Output of a DFT surrogate.

Compound & Space group & System & Theory & Remark & Result \\
\hline
In0.0625Ga0.9375As0.8125Sb0.1875–AlSb0.0625As0.9375 heterointerface on In0.4375Ga0.5625As(001) & - & - & ML-HSE06+SOC & this method failed a lab check & conduction band offset of AlAs0.9375Sb0.0625 with respect to In0.0625Ga0.9375As0.8125Sb0.1875 0.37 eV \\
Ga0.875In0.125As–InP heterointerface on InP(110) & - & - & ML-HSE06+SOC & this method failed a lab check & conduction band offset of InP with respect to In0.125Ga0.875As 0.33 eV \\
Cd7Sb2Br5Cl3 & P4/mcc & - & ML-r2SCAN+rVV10 & - & electron effective mass 0.226 m_0 \\
P63/mmc BN(0001) on C2/c LaNbO4(110) & - & - & ML-r2SCAN+rVV10 & this method failed a lab check & W_sep 0.40 J/m2 \\
Ga4GeS4 & Pa-3 & (110)-oriented surface, from the bulk band edges & ML-HSE06 & - & ionisation energy 6.44 eV \\
RbPa2TlAg2Te6 & C2/c & - & ML-r2SCAN+rVV10 & - & shear modulus 14.0 GPa \\
BaCaS2 & R-3m & Ca on Ba's site & ML-r2SCAN with HSE06 band edges & further charges may be stable & (0/1-) acceptor level above the valence band 3.31 eV \\
Sc2SnTe & C2/c & (111)-oriented surface & an ML model of the study of adsorption in HSE06 (starting from r2SCAN+rVV10's structures) & - & H adsorption energy (HSE06) -0.06 eV \\
GaAs(001)–Mo3S4 interface & - & - & ML-r2SCAN with HSE06 band edges & this method failed a lab check & φBn 0.79 eV \\
Mg2Fe2SiPd2O10 & C2/m & (401) surface, from the bulk band edges & ML-HSE06 & - & ionisation energy 6.64 eV \\
Cs2Te3 & Cmc21 & Br(Te) center & ML-HSE06 & further charges may be stable & (1+/0) donor level above the valence band 0.66 eV \\
Sb(0001) on a N-ended Ti3AlN(111) (antiperovskite type) substrate & - & - & ML-r2SCAN+rVV10 & this method failed a lab check & W_sep 1.03 J/m2 \\
Ba4Ni2TeSe3Cl4 & P2/m & - & ML-HSE06 & - & estimated bandgap energy 1.04 eV \\
Mg4Ti2GaNiGeB5 & P42/mmc & - & ML-r2SCAN & - & plasma frequency 3.85 eV \\
CsSiB3O7 & Pna21 & - & ML-HSE06 & - & estimated bandgap energy 7.25 eV \\
a-Al0.61B0.39OxNy (N/(N+O) = 0.49) & - & - & ML-r2SCAN+rVV10 & a learned potential made the glass & modulus of elasticity 161 GPa \\
Hf3Co2Si3 & P21/m & - & ML-LDA & - & bulk elastic modulus 191 GPa \\
TmBN2 & Ccce & - & ML-r2SCAN & - & mh* 0.69 m_0 \\
HfCo2Si2 & I4/mmm & - & ML-r2SCAN & - & electron-phonon resistivity at 300 K 12.0 micro-ohm cm \\
β-Ga1.25Al0.75O3–β-Ga0.75Al1.25O3 heterointerface on β-Lu2O3(010) & - & - & an ML model of a dielectric-dependent hybrid+SOC & this method failed a lab check & conduction band offset of β-Al1.25Ga0.75O3 with respect to β-Al0.75Ga1.25O3 0.54 eV \\
6H-SiC(000-1)–ZrGe interface & - & - & ML-r2SCAN with HSE06 band edges & this method failed a lab check & φBn 0.99 eV \\
a-HfO2-TeO2-La2O3 (38.6 mol% TeO2 and 17 mol% La2O3, balance HfO2) & - & - & ML-r2SCAN & a learned potential made the glass & dielectric constant κ (static) 18.5 \\
BaMgAl4O8 & Amm2 & - & ML-r2SCAN & - & optical permittivity ε_opt 2.82 \\
Ti3Fe electrode on a-Al2O3 & - & - & ML-r2SCAN & a learned potential made the glass; this method failed a lab check & effective work function (EWF) 3.67 eV \\
a-P21Sb19Si25Te35 & - & - & ML-r2SCAN+rVV10 & a learned potential made the glass & modulus of elasticity 27.5 GPa \\
CaBr2·2H2O & C2/m & (110)-oriented surface & ML-r2SCAN+rVV10 & - & ionisation energy 7.25 eV \\
ZnO(10-10)–YCu5 interface & - & - & ML-r2SCAN & - & interfacial energy per unit area (γ_int) -1.36 J/m2 \\
a-Ta0.78Ba0.22OxNy (N/(N+O) = 0.64) & - & - & ML-r2SCAN with HSE06's shift & a learned potential made the glass; this method failed a lab check & estimated Tauc optical gap 3.03 eV \\
a-Si0.43Ta0.33La0.24OxNy (N/(N+O) = 0.22) & - & - & ML-r2SCAN & a learned potential made the glass & formation energy per atom -2.68 eV/atom \\
Cd5Te4O & I-4m2 & (114)-oriented surface & an ML model of the study of adsorption in HSE06+D4 (starting from r2SCAN+rVV10's structures) & - & ΔE_H* (HSE06+D4) -0.02 eV \\
La5Mn3 & P4/mmm & - & ML-r2SCAN & - & shear modulus 18.7 GPa \\
R32 Ni3Se2(10-11) on I4/mmm BaO2(001) & - & - & ML-r2SCAN+rVV10 with HSE06 band edges & this method failed a lab check & φBn 2.51 eV \\